Machine-learning estimates, not calculations

When In-site Hf neighboring an In vacancy defect in ZB InP is calculated with estimated HSE06 hybrid DFT (remark: shallow levels aren't counted), the ε(−1/−2) − E$_v$ is 0.72 eV. When a Cl interstitial neighboring a vanadium interstitial in 4H-SiC (space group P6$_3$mc) is calculated with ML-predicted HSE06 hybrid DFT, the complex binding energy ((Cl$_{\mathrm{i}}$-vanadium$_{\mathrm{i}}$)$^{+2}$ from Cl$_{\mathrm{i}}^{+1}$ + vanadium$_{\mathrm{i}}^{+1}$, isolated defects minus complex) is 0.84 eV.